Estimates, from a fitted model

# ML-estimated elastic constant C13 [GPa]; ML-estimated Youngs modulus [GPa]; ML-estimated thermal conductivity [W/(m K)]; ML-estimated enthalpy of formation [eV/at.]
Sr₂IO | 20.9 52 8.2 -2.4
AlO (aluminum monoxide) | 66 171 22.5 -2.8
K₂.₉Na₀.₁Sb | 4.27 16.9 0.90 -0.50
HoSBr | 14.2 41.0 2.40 -2.3
La2GaN3 | 88 158 3.28 -1.3
Ba₇Fe₆Tm₂O₁₉ | 74 131 2.55 -2.7
SiSn₂Mo₅ | 125 252 11.8 -0.13
SrBrCl | 23.3 38.9 1.10 -2.7